To the reader: each result here is what a machine-learned model estimates the named functional would give, not a calculation or measurement. Some random noise has been added.

We report the surrogate r²SCAN work of separation for an overlayer of NiAl (110) on molybdenum disilicide-structured MoSi2 (001) with 4.9 atoms of N per square nanometre at the buried interface (remark: not checked against measurements) as about 1.8 J/m^2.
Surrogate HSE puts the neutral-interstitial binding energy for interstitial Cr bound to a cluster of four P substituted next to a vacancy in Ge at 3.5 eV.
The short answer is that the surrogate HSE interstitial detachment energy (cost of moving the added interstitial far from the cluster, all species neutral) for the complex formed when one O atom in an interstitial position joins the P2V complex in Si is about 2.4 eV.
For the best-site segregation energy (interface minus semiconductor interior) for substitutional Sb at the plane of contact between Hf and Si (110) (remark: an idealized interface), the surrogate r²SCAN value is -0.9 eV.
The table lists the surrogate r²SCAN+rVV10 relaxed separation work for Cu (111) on In2O3 (01-12) (corundum type) with N at a coverage of 0.24 ML between them (remark: this method failed a lab check: a work of adhesion's change between two substrates) as 1.3 J/m^2.
For the work of separation for the Cu (111)/orthorhombic perovskite-structured LaGaO3 (100) junction incorporating 3.1e14 S atoms per square centimetre (remark: this method failed a lab check: a work of adhesion's change between two substrates), the surrogate r²SCAN+rVV10 value is 1.0 J/m^2.
Within surrogate HSE, the binding energy (positive if they attract) (between neutral defects) for P on O's site next to P on O's site in rutile GeO2 (P42/mnm) comes to 1.3 eV.
At the surrogate HSE level, the complex binding energy (positive means attraction) for neutral defects for N on Ge's site next to W on Ge's site in zinc-blende SiGe (F-43m, an ordered alloy) is about 1.9 eV.
Checked the surrogate r²SCAN work of separation for Ni (111) on scheelite-structured SrMoO4 (001) with B impurities at 8.6e14 cm⁻² between them (remark: not checked against measurements) and got 1.1 J/m^2.
Surrogate HSE predicts the overall binding energy for the dopant-decorated vacancy PAsV in diamond cubic Si (Fd-3m) (remark: all defects neutral) to be 3.7 eV.
Surrogate r²SCAN | a single Se atom replacing Si at the interface of Pb (fcc) on Si (111) (remark: an idealized interface) | energy of segregation (dopant at the optimal interface site minus dopant in the semiconductor) | -2.3 eV
With the surrogate r²SCAN functional, the segregation energy per atom (most stable interface position minus a position inside the semiconductor) for the vanadium interstitial at the plane of contact between Ta2B (relaxed from COD 1511330) and Si (110) (remark: an idealized interface) works out to -2.2 eV.
Using surrogate HSE, we find that the binding energy for neutral pair from neutral constituents (> 0 is attractive) for interstitial Cu next to interstitial vanadium in zinc-blende GaAs (F-43m) is 0.51 eV.
The binding energy Eb (energy cost of separating the pair) for neutral pair from neutral constituents that surrogate HSE assigns to the V(Te)–Bᵢ center in TeZn (F4̄3m) is 3.14 eV.
Question: For Ba on B's site next to interstitial Mo in BN (F-43m), what is the association energy for neutral pair from neutral constituents (positive if bound) in surrogate HSE? Answer: 5.5 eV.
